Approximate values: calculated results with some random noise added.

Next is S_N-Ca_Ga in wurtzite GaN, where approximate DFT-r2SCAN puts the lowest energy found relative to the nearest pair (charge 0, 4.54 Å apart) at 0.43 eV.
With the approximate DFT-r2SCAN functional, the lowest energy found relative to the nearest pair (charge -1, 3.4 Å apart) for Ge_Ga-C_O in beta-Ga2O3 (No. 12) works out to about 1.1 eV.
The approximate DFT-r2SCAN lowest energy found relative to the nearest pair (charge 0, 3.79 Å apart) for N_O-In_Zn in zincite (ZnO) is 0.41 eV.
[approximate DFT-r2SCAN] The lowest energy found relative to the nearest pair (charge +1, 3.61 Å apart) for Ti_Zr-F_O in monoclinic ZrO2 is about 0.2 eV.
The lowest energy found relative to the nearest pair (charge +1, 4.52 Å apart) for V_O-Lu_Hf in baddeleyite-type HfO2, according to approximate DFT-r2SCAN, is about 0.41 eV.
When Sb_Ge-Ga_Ge in argutite (GeO2) is treated with approximate DFT-r2SCAN, the lowest energy found relative to the nearest pair (charge 0, 4.41 Å apart) is about 0.17 eV.
For Ti_In-N_O in bixbyite In2O3 (No. 206), the lowest energy found relative to the nearest pair (charge 0, 4.3 Å apart) at the approximate DFT-r2SCAN level of theory is 0.27 eV.
The short answer is that the approximate DFT-r2SCAN lowest energy found relative to the nearest pair (charge -2, 4.56 Å apart) for Ti_Zr-Sr_Zr in monoclinic ZrO2 is 0.36 eV.
The lowest energy found relative to the nearest pair (charge -2, 4.33 Å apart) obtained with approximate DFT-r2SCAN for V_Y-F_O in cubic Y2O3 is about 0.84 eV.
The predicted lowest energy found relative to the nearest pair (charge +1, 4.29 Å apart) for S_O-Ge_Ga in beta-Ga2O3, using approximate DFT-r2SCAN, is about -0.1 eV.
In the approximate DFT-r2SCAN description of F on O's site next to F on O's site in α-Al2O3 (R-3c), the lowest energy found relative to the nearest pair (charge +2, 3.96 Å apart) is about -0.07 eV.
The approximate DFT-r2SCAN result for the lowest energy found relative to the nearest pair (charge 0, 3.23 Å apart) of Na_Zn-Cl_O in zincite (ZnO) is 0.2 eV.
Property: lowest energy found relative to the nearest pair (charge -2, 4.0 Å apart); system: Mg on Sc's site next to N on O's site in cubic Sc2O3 (Ia-3); approximate DFT-r2SCAN value: -0.14 eV.
Question: For Ta_Zr-C_O in monoclinic ZrO2 (No. 14), what is the lowest energy found relative to the nearest pair (charge -1, 3.88 Å apart) in approximate DFT-r2SCAN? Answer: 0.79 eV.
Method: approximate DFT-r2SCAN; property: lowest energy found relative to the nearest pair (charge +1, 3.52 Å apart); structure: Ti_Hf-F_O in polar orthorhombic HfO2 (No. 29); value: about 0.2 eV.
